Estimates, from a fitted model

Table. ML-estimated bandgap [eV].
Nd<sub>0.1</sub>Os<sub>0.9</sub>S<sub>2</sub>: 1.10
YbSI: 2.46
AlGaAg<sub>2</sub>S<sub>4</sub>: 3.00
SrAl<sub>2</sub>Te<sub>7</sub>Hg<sub>4</sub>Se: 1.14
TlIn0.1Ga0.9Te2: 0.97
H<sub>0.5</sub>Zn<sub>0.2</sub>Ge<sub>1.8</sub>Ga<sub>0.5</sub>N<sub>3</sub>: 3.40
NaCr4FeO8 [F-43m]: 1.91
TlSe0.9S0.1 [I4/mcm]: 0.85
ScNi<sub>0.97</sub>Pt<sub>0.03</sub>Bi: 0.09
Sc4Cu2Te7: 0.54
AgSbSe<sub>3</sub>: 0.86
In<sub>0.204</sub>Ga<sub>0.796</sub>Sb<sub>0.77</sub>P<sub>0.23</sub> [F-43m, cubic]: 0.77
CsBa<sub>0.3</sub>GdZn<sub>0.7</sub>Se<sub>3</sub>: 2.90
CsTl<sub>2</sub>MoF<sub>6</sub>: 2.87
Rb<sub>2</sub>Pd<sub>0.2</sub>Pt<sub>0.8</sub>Cl<sub>6</sub>: 1.92
NbRbGeS<sub>5</sub> [P-1, triclinic]: 1.78
SrAl<sub>0.62</sub>N<sub>1.38</sub>Ge<sub>2</sub>: 1.15
K<sub>3</sub>Sc<sub>3</sub>Si<sub>7</sub>Te<sub>20</sub>: 0.97
Sr3Ge(GaTe4)2: 0.82
LaSbSe<sub>1.92</sub>S<sub>0.08</sub>O: 0.98
NaNbRu2O6: 0.68
H<sub>0.58</sub>Al<sub>0.42</sub>N: 4.71
Cs<sub>2</sub>LaBr<sub>5</sub>: 5.54
Mg0.4Mn0.6SiN2: 3.69